P42/mnm TiO2(110) on I-42m Zr3GeO8(001) by ML-r2SCAN+rVV10 with HSE06 band edges -> VBO (TiO2 − Zr3GeO8) 0.9 eV
cubic C(100)/CoInSe2(110) [I-42d] stack by ML-r2SCAN+rVV10 with HSE06 band edges -> VBO (C − CoInSe2) -0.3 eV
P63/mmc MnTe(0001) on P21/m Ga6S7(001) by ML-r2SCAN+rVV10 with HSE06 band edges -> VBO (MnTe − Ga6S7) 0.2 eV
cubic SrF2(110)/kesterite-type Cu2ZnSnS4(100) stack, fit 2 by ML-r2SCAN+rVV10 with HSE06 band edges -> VBO (SrF2 − Cu2ZnSnS4) -2.4 eV
cubic NaBr(100)/C-type Ho2O3(100) stack by ML-r2SCAN+rVV10 with HSE06 band edges (remark: 4f levels left out) -> VBO (NaBr − Ho2O3) -0.2 eV
trigonal GaAsO4(01-12)/cuprite Cu2O(111) stack by ML-r2SCAN+rVV10 with HSE06 band edges -> VBO (GaAsO4 − Cu2O) -3.2 eV
Pnma BaBr2(001) on R-3m RbHoO2(10-11) by ML-r2SCAN+rVV10 with HSE06 band edges (remark: 4f levels left out) -> VBO (BaBr2 − RbHoO2) -0.4 eV
P21/c NdSe2(100) on Fm-3m GeTe(100), fit 2 by ML-r2SCAN+rVV10 with HSE06 band edges (remark: 4f levels left out) -> VBO (NdSe2 − GeTe) -0.8 eV
orthorhombic GaO2H(100)/tetragonal ZnSiAs2(110) stack by ML-r2SCAN+rVV10 with HSE06 band edges -> VBO (GaO2H − ZnSiAs2) -4.0 eV
P-3m1 MgCl2(0001) on Cmce BaSiN2(010) by ML-r2SCAN+rVV10 with HSE06 band edges -> VBO (MgCl2 − BaSiN2) -6.1 eV
rhombohedral Th3N4(0001)/hexagonal CdS(10-10) stack by ML-r2SCAN+rVV10 with HSE06 band edges -> VBO (Th3N4 − CdS) 1.0 eV
SiO2(110) [I-42d]/hexagonal ZnS(10-10) [4H polytype] stack by ML-r2SCAN+rVV10 with HSE06 band edges -> VBO (SiO2 − ZnS) -2.7 eV
cubic CaTe(100)/anosovite-type Ta3N5(001) stack by ML-r2SCAN+rVV10 with HSE06 band edges -> VBO (CaTe − Ta3N5) 1.2 eV
P63/mmc WSe2(0001) on C2/c SnNb2O6(100) by ML-r2SCAN+rVV10 with HSE06 band edges -> VBO (WSe2 − SnNb2O6) 0.5 eV
orthorhombic MgTe2O5(010)/rhombohedral ZnPdF6(0001) stack by ML-r2SCAN+rVV10 with HSE06 band edges -> VBO (MgTe2O5 − ZnPdF6) 2.9 eV
rhombohedral Bi2Te3(0001)/cubic C(110) stack, fit 4 by ML-r2SCAN+rVV10 with HSE06 band edges -> VBO (Bi2Te3 − C) 0.9 eV